Estimates for ideal, clean interfaces

Q: What does estimated r2SCAN+rVV10 give for cubic LiBr(100) with a tetragonal CoPt(001) overlayer (remark: this method failed a lab check: work of separation)?
A: The ideal work of separation is 0.83 J m-2.

Task: estimate the estimated r2SCAN+rVV10 result for Au(001)/MgF2(100) (rutile structure) (remark: this method failed a lab check: a work of adhesion's change between two substrates).
Answer: ideal work of separation 0.36 J m-2